Estimated by a model fitted to DFT

estimated HSE06 gives the indium–vacancy complex (In_{Hf}–V_{Hf}) in baddeleyite-type HfO2 a binding energy (positive if they attract) (In_Hf(-1) + v_Hf(-4) → In_Hf–v_Hf(-5)) of -0.66 eV.